Machine-learning estimates, not calculations

Compound & Functional & Remark & Work of separation [J/m²] \\
\hline
cubic Sc$_3$InN (100) deposited on hexagonal MoS$_2$ (0001) & ML-predicted r2SCAN+rVV10 & this method failed a lab check: work of separation & 1.51 \\